Estimates, from a fitted model

# ML-estimated compression modulus [gigapascals]; ML-estimated volume per atom [Å³]; ML-estimated formation energy [eV atom⁻¹]
Zr4Cd2N = 124 18.89 -0.73
V2GaC = 191 11.96 -0.49
Na4Ge24 = 58 22.2 -0.02
NaCd = 20.0 26.3 -0.09
Ta0.1V0.9Cd [P4/nmm] = 102 17.20 0.10
Al0.89Fe0.03B1.97 = 177 8.51 -0.13
Ir1.65Re1.35B = 366 12.13 -0.23
Sc6MoO12 = 173 11.46 -3.5